Calculated results with some random noise added

When N_int in the +1 charge state in Ga2O3 (space group C2/m) (β-phase, unpaired electrons: 2) is calculated with approximate r2SCAN (remark: If the spin changes on the way, to 0 unpaired electrons, the barrier in r2SCAN could be as low as 1.16 eV, or lower if opposite spins part; If the spin changes on the way, to 0 unpaired electrons, the barrier in HSE06 could be as low as 1.17 eV, or lower if opposite spins part; In r2SCAN, in the smaller cell, this record's own spin lies at only 1.11 eV at the highest saddle of the path with 0 unpaired electrons), the activation energy for migration (along [0 1 0]) is 2.14 eV.
We ran approximate HSE06 on a complex of a N atom occupying a C site and a N_i interstitial in 4H-SiC and found that its thermodynamic +1/0 level above the valence band is 0.35 eV.
When Mg at a Hf site next to substitutional Mg on the Hf sublattice in HfO2 (space group Pca21) is calculated with approximate HSE06 (remark: the host may rearrange around Mg_Hf–Mg_Hf(0)), the transition level for 0/-2 relative to the VBM is 1.3 eV.
When iron in place of one gallium atom paired with phosphorus substituting for nitrogen in wurtzite GaN is calculated with approximate HSE06, the neutral complex dissociation energy is 0.38 eV.
When Li on Al's site next to Si on Al's site in 2H-AlN is calculated with approximate HSE06, the transition level above valence band (0/-1) is 1.42 eV.
When Sc replacing a Zr atom in monoclinic ZrO2 (space group P21/c) is calculated with approximate HSE06 (remark: the host may rearrange around Sc_Zr(+1)), the location of ε(+1/0) above the valence band edge is 0.32 eV.
When the La_Hf-Si_Hf pair in Hf0.5Zr0.5O2 in hafnia's polar orthorhombic form, with Hf and Zr in alternate (001) planes is calculated with approximate HSE06 (remark: La_Hf–Si_Hf(-1) can rearrange into a lower defect), the transition level above valence band (0/-1) is 1.19 eV.